These calculated values have been blurred a little, so none is exact.

According to approximate r²SCAN+rVV10, the separation work for rhombohedral LaCuO2(11-20) grown on rhombohedral GaF3(11-20) equals about 1.03 J m⁻².
Method: approximate r²SCAN with HSE06 band edges; property: hole Schottky barrier; structure: HfRh3 on Ga2AsSb(110) (remark: this method failed its lab check); value: about -0.3 eV.
Note on a titanium substitutional on hafnium adjacent to an oxygen self-interstitial in o-HfO2 (Pca21, No. 29): metastable (2+/+) CTL above the VBM with approximate r²SCAN is about 0.1 eV.
This section concerns Br migration by the interstitial mechanism in YOF (R-3m, rhombohedral, charge +1), whose 3D migration barrier in approximate HSE is about 1.37 eV.
The value we adopt for the approximate r²SCAN+rVV10 with HSE06 band edges VBO (MoSe2 relative to WTeS) of a WTeS/MoSe2 van der Waals heterostructure (remark: this method failed a lab check: barrier for holes) is 0.20 eV.
The approximate r²SCAN data give the binding energy Eb (energy released on pairing) for (Mg_{Zn}–V_{In})^{×} formed from Mg_{Zn}^{×} + V_{In}^{×} for a magnesium substitutional on zinc adjacent to an indium-site vacancy in InGaZnO4 (P2/m, No. 10, an ordered alloy) (remark: the host may rearrange around Mg_Zn–v_In(0); Mg_Zn–v_In can rearrange into a lower defect; the host may rearrange around v_In(0)) as 0.1 eV.
System: B_{i} diffusion in garnet Y3Al5O12 (q = +3); functional: approximate r²SCAN; 3D migration barrier: about 1.5 eV.
Estimated VBO (PtSeTe relative to GaGeTe) for a GaGeTe/PtSeTe van der Waals heterostructure (remark: this method failed a lab check: barrier for holes) (approximate r²SCAN+rVV10 with HSE06 band edges): about 0.25 eV.
